Neural-network predictions for possibly hypothetical materials:

We ran ML-r²SCAN with HSE06 band edges on an interstitial H atom (H_i) in Mo2RuSe4 [P-1] (remark: further charges may be stable) and found that its transition level below conduction band (+1/0) is 0.06 eV.
When Ba incorporated on the Cs sublattice (Ba_Cs) in Cs3Sb [Fm-3m] is calculated with ML-r²SCAN+rVV10 with HSE06 band edges (remark: further charges may be stable), the transition level below conduction band (+1/0) is 0.02 eV.